Approximate values: calculated results with some random noise added.

Method: approximate PBE0; property: (5+/1+) transition level above the valence band; structure: a Ge–Cl defect pair (Ge_Zr–Cl_O) in baddeleyite (zirconium(IV) oxide) (remark: Cl_O–Ge_Zr(+5) may not be converged; the host may rearrange around Cl_O–Ge_Zr(+5)); value: 0.65 eV.
Estimated barrier height for electrons going from the substrate to the film for the orthorhombic CaSnO3(010)/SrWO4(001) interface (approximate r²SCAN+rVV10 with HSE06 band edges): about -0.73 eV.
[approximate DFT (r2SCAN)] The unrelaxed Wad for a Mo3Nb gate electrode on HfO2 (remark: a learned potential made the glass) is about 2.7 J/m^2.
The upper limit of the migration energy for three-dimensional diffusion obtained with approximate DFT (r2SCAN) for migration of the In_Hf–V_Hf pair in monoclinic hafnium(IV) oxide (P2_1/c, charge state -5) (remark: The guest and the vacancy have formal charges of one sign, so they may repel, and be kept together only by the definition) is about 4.1 eV.
Estimated barrier height for holes going from the first layer to the second layer for the LaScO3/Ba0.5Sr0.5Sn0.75Ge0.25O3 heterojunction, coherently strained to (001)-oriented LaScO3 (approximate dielectric-dependent hybrid + SOC): 0.45 eV.
Using approximate r²SCAN+rVV10 with HSE06 band edges, we find that the barrier height for holes going from the bottom layer to the top layer for SnS/BiI3 bilayer (remark: this method failed a lab check: barrier for holes) is -1.83 eV.
